All values below are estimates from a machine-learned model of what the named method would give, not calculations or measurements. Some random noise has been added.

Applied to Mg on a host lattice site at the SiGe(110) face beneath a layer of ScIr2 (relaxed from COD 2310175) (remark: an idealized interface), ML-r2SCAN gives the dopant segregation energy (best interface site relative to the semiconductor interior, negative if the interface is preferred) as -1.86 eV.
What does ML-r2SCAN give for the work of adhesion (energy per area to part the interface into relaxed surfaces, leaving the impurity where the energy is lower) of the Ni(001)/TaN(001) (rock salt structure) interface with 0.75 ML of Cr (remark: not checked against measurements)? 3.79 J/m².
In ML-r2SCAN, the bulk-to-interface transfer energy (dopant energy at the best interface site minus that in the semiconductor) associated with the Ag interstitial at the Ge(110) face beneath a layer of CoSi2 (fluorite type) (remark: an idealized interface) is about -1.5 eV.
The ML-HSE06 result for the defect-pair binding energy (all species neutral, positive for attraction) of AlAs (F-43m) containing the Ge_Al substitutional defect and one Mo atom in an interstitial position as nearest neighbours is about 0.2 eV.
Applied to Ag at an interstitial site with Zn at a site normally held by Si as its nearest neighbour in silicon, ML-HSE06 gives the pair binding strength (energy by which the neutral pair lies below its separate neutral constituents) as 2.0 eV.
The ML-r2SCAN number for the energy of segregation (dopant at the optimal interface site minus dopant in the semiconductor) of an extra Mo atom between lattice sites at the Si(111) face beneath a layer of Mo3Si (remark: an idealized interface) is about -2.1 eV.
